ML-DFT (r2SCAN) predicts that monoclinic IrCr₃AlKS₈ (space group #4) has a r2SCAN gap without the coupling of 1.35 eV.

ML-r²SCAN+rVV10 predicts that Pm-3m YPt3(110) on Pbam Ti9Se2(010) has a shortest distance across of 2.40 Å.

ML-DFT (r2SCAN) gives orthorhombic ZnAg₅Sr₆ (space group #65) an elastic constant (C11) of 52 GPa.

ML-HSE06+D3 predicts that Pb3Hf2Te2S4 (space group R-3m) has a density of 8.11 g/cm³.